tetragonal ZrP2S6 in P4_2/m, V_P center, in the growth that favours it most by ML-r²SCAN with HSE06 band edges (remark: further charges may be stable) => energy of defect formation with the Fermi level at the gap centre 1.79 eV
monoclinic antimony trioxide in C2/m, Te_Sb center, in the growth that favours it most by ML-r²SCAN+rVV10 with HSE06 band edges (remark: further charges may be stable) => energy of defect formation with the Fermi level at the gap centre 0.83 eV
cubic Ac2ScSbO6 in Fm-3m, Sb_Sc center, in the growth that favours it most by ML-r²SCAN with HSE06 band edges (remark: further charges may be stable) => energy of defect formation with the Fermi level at the gap centre 0.72 eV
tetragonal zirconium silicate in I4_1/a, As_O center, in the growth that favours it most by ML-r²SCAN with HSE06 band edges (remark: further charges may be stable) => energy of defect formation with the Fermi level at the gap centre 4.91 eV
tetragonal MgCdSe2 in P-4m2, Cu_Cd center by an ML model of the study of a defect (r²SCAN+rVV10, against HSE06's band edges, with one trapped carrier's self-interaction removed) (remark: further charges may be stable) => defect formation energy at mid-gap under the most favorable growth conditions 0.58 eV
hexagonal SnSeS in P-6m2, V_S center, in the growth that favours it most by ML-r²SCAN+rVV10 with HSE06 band edges (remark: further charges may be stable) => energy of defect formation with the Fermi level at the gap centre 0.87 eV
trigonal germanium dioxide in P3_121, N_O center, in the growth that favours it most by ML-r²SCAN with HSE06 band edges (remark: further charges may be stable) => energy of defect formation with the Fermi level at the gap centre 3.01 eV
tetragonal Sr3Ge2As4 in I4cm, O_As center, in the growth that favours it most by ML-r²SCAN with HSE06 band edges (remark: further charges may be stable) => energy of defect formation with the Fermi level at the gap centre 1.73 eV
monoclinic Ag2HgSiTe2Se2 in C2, Ni_i center by an ML model of the study of a defect (r²SCAN+rVV10, against HSE06's band edges) (remark: further charges may be stable) => defect formation energy at mid-gap under the most favorable growth conditions 1.38 eV
cubic CsAg2I3 in Pa-3, Rh_I center by an ML model of the study of a defect (r²SCAN, against HSE06's band edges) (remark: further charges may be stable) => defect formation energy at mid-gap under the most favorable growth conditions 3.03 eV
SrAg2SiSe2S2 in C2, Se on Si's site, in the growth that favours it most by ML-r²SCAN+rVV10 with HSE06 band edges (remark: further charges may be stable) => energy of defect formation with the Fermi level at the gap centre 1.30 eV
monoclinic RbK(NO3)2 in C2/c, N_i center, in the growth that favours it most by ML-r²SCAN with HSE06 band edges (remark: further charges may be stable) => energy of defect formation with the Fermi level at the gap centre 3.64 eV
monoclinic CuGaTeS in Cc, Cl_S center, in the growth that favours it most by ML-r²SCAN with HSE06 band edges (remark: further charges may be stable) => energy of defect formation with the Fermi level at the gap centre 1.22 eV
Ge4SeS3 in P-1, Sb on Ge's site by an ML model of the study of a defect (r²SCAN+rVV10, against HSE06's band edges) (remark: further charges may be stable) => defect formation energy at mid-gap under the most favorable growth conditions 0.79 eV
rhombohedral Tl3SbS3 in R3m, As_S center, in the growth that favours it most by ML-r²SCAN+rVV10 with HSE06 band edges (remark: further charges may be stable) => energy of defect formation with the Fermi level at the gap centre 0.90 eV
Zr3Pt3Sb4 in I-43d, Sc on Pt's site by an ML model of the study of a defect (r²SCAN, against HSE06's band edges) (remark: further charges may be stable) => defect formation energy at mid-gap under the most favorable growth conditions 4.24 eV
rhombohedral Sc6WO12 in R-3, Nb_W center, in the growth that favours it most by ML-r²SCAN with HSE06 band edges (remark: further charges may be stable) => energy of defect formation with the Fermi level at the gap centre 0.41 eV
trigonal K2Pb2Ti2O7 in P-3, Sr_K center by an ML model of the study of a defect (r²SCAN, against HSE06's band edges, with one trapped carrier's self-interaction removed) (remark: further charges may be stable) => defect formation energy at mid-gap under the most favorable growth conditions -0.03 eV
monoclinic BaMgZnCd5Te8 in C2/c, V_Zn center, in the growth that favours it most by ML-r²SCAN+rVV10 with HSE06 band edges (remark: further charges may be stable) => energy of defect formation with the Fermi level at the gap centre 0.67 eV
orthorhombic Ag2SnTe2Se in Cmc2_1, H_i center by an ML model of the study of a defect (r²SCAN+rVV10, against HSE06's band edges) (remark: further charges may be stable) => defect formation energy at mid-gap under the most favorable growth conditions 1.33 eV
AgCuCdSiTe4 in I-4, interstitial Co, in the growth that favours it most by ML-r²SCAN+rVV10 with HSE06 band edges (remark: further charges may be stable) => energy of defect formation with the Fermi level at the gap centre 2.15 eV
ZrTiGeO6 in P321, interstitial Li by an ML model of the study of a defect (r²SCAN, against HSE06's band edges) (remark: further charges may be stable) => defect formation energy at mid-gap under the most favorable growth conditions -0.04 eV
CdHg2Se3 in Cc, Ge on Se's site by an ML model of the study of a defect (r²SCAN+rVV10, against HSE06's band edges, with one trapped carrier's self-interaction removed) (remark: further charges may be stable) => defect formation energy at mid-gap under the most favorable growth conditions 1.47 eV
orthorhombic Rb2Ni2PtS4 in Fmmm, Cu_i center by an ML model of the study of a defect (r²SCAN, against HSE06's band edges) (remark: further charges may be stable) => defect formation energy at mid-gap under the most favorable growth conditions 1.33 eV